# Surrogate-model predictions for real and hypothetical materials (not calculations)

| Crystal | Method | Remark | E_c − E_F at the interface [eV] |
|---|---|---|---|
| Nb6C5 on Ga2AsP(001) | ML-r2SCAN with HSE06 band edges | this method failed a lab check | 0.88 |
| VB2/AlGaSb2(001) Schottky contact | ML-r2SCAN with HSE06 band edges | this method failed a lab check | 0.45 |
| Co2Si/Ge(110) Schottky contact | ML-r2SCAN with HSE06 band edges | this method failed a lab check | 0.50 |
| HfPd3 on β-Ga2O3(100) | ML-r2SCAN with HSE06 band edges | this method failed a lab check | 0.49 |
| TiSi/c-BN(110) Schottky contact | ML-r2SCAN with HSE06 band edges | this method failed a lab check | 3.19 |
| Ti3Cu4/GaN(0001) Schottky contact | ML-r2SCAN with HSE06 band edges | this method failed a lab check | 0.66 |
| YB12/Ge(110) Schottky contact | ML-r2SCAN with HSE06 band edges | this method failed a lab check | 0.47 |
| Nb3Ir/Si(111) Schottky contact | ML-r2SCAN with HSE06 band edges | this method failed a lab check | 0.43 |
| HfRh3 on Ga2AsSb(001) | ML-r2SCAN with HSE06 band edges | this method failed a lab check | 0.18 |
| NbCrN/InGaP2(001) Schottky contact | ML-r2SCAN with HSE06 band edges | this method failed a lab check | 0.71 |
| VN/ZnO(0001) Schottky contact | ML-r2SCAN with HSE06 band edges | this method failed a lab check | -0.34 |
| ZrGe/InAs(100) Schottky contact | ML-r2SCAN with HSE06 band edges | this method failed a lab check | -0.43 |
| Sc5Si3/6H-SiC(000-1) Schottky contact | ML-r2SCAN with HSE06 band edges | this method failed a lab check | 0.94 |
| ZrN/Ga2AsP(001) Schottky contact | ML-r2SCAN with HSE06 band edges | this method failed a lab check | 1.09 |
| Pt3Zn/AlSb(110) Schottky contact | ML-r2SCAN with HSE06 band edges | this method failed a lab check | 1.01 |
| Mo2N/ZnSe(110) Schottky contact | ML-r2SCAN with HSE06 band edges | this method failed a lab check | 0.90 |
| NbPt2/GaN(10-10) Schottky contact | ML-r2SCAN with HSE06 band edges | this method failed a lab check | 1.02 |
| MnSi/GaN(0001) Schottky contact | ML-r2SCAN with HSE06 band edges | this method failed a lab check | 0.78 |
| HfNi2Ga on GaN(10-10) | ML-r2SCAN with HSE06 band edges | this method failed a lab check | 0.79 |
| RhGe on ZnO(000-1) | ML-r2SCAN with HSE06 band edges | this method failed a lab check | 0.06 |
| Ta2Co/diamond(110) Schottky contact | ML-r2SCAN with HSE06 band edges | this method failed a lab check | 4.34 |
| ZrB2/H-terminated diamond(111) Schottky contact | ML-r2SCAN with HSE06 band edges | this method failed a lab check | 4.41 |
| Er5Si3/Si(110) Schottky contact | ML-r2SCAN with HSE06 band edges | this method failed a lab check; 4f levels left out | 0.36 |
| MoB/4H-SiC(000-1) Schottky contact | ML-r2SCAN with HSE06 band edges | this method failed a lab check | 1.24 |
| CaAl2 on 6H-SiC(0001) | ML-r2SCAN with HSE06 band edges | this method failed a lab check | 0.94 |
| Hf2Ga3/CdTe(110) Schottky contact | ML-r2SCAN with HSE06 band edges | this method failed a lab check | 0.09 |
| ZrGa2/diamond(100) Schottky contact | ML-r2SCAN with HSE06 band edges | this method failed a lab check | 3.93 |
| Ti4P3/AlGaAs2(001) Schottky contact | ML-r2SCAN with HSE06 band edges | this method failed a lab check | 0.92 |
| Au2Bi/4H-SiC(000-1) Schottky contact | ML-r2SCAN with HSE06 band edges | this method failed a lab check | 1.34 |
| AuPb2/Ge(100) Schottky contact | ML-r2SCAN with HSE06 band edges | this method failed a lab check | 0.67 |
| VNi2/AlN(0001) Schottky contact | ML-r2SCAN with HSE06 band edges | this method failed a lab check | 2.93 |
| HfNi2Ga/GaN(0001) Schottky contact | ML-r2SCAN with HSE06 band edges | this method failed a lab check | 0.59 |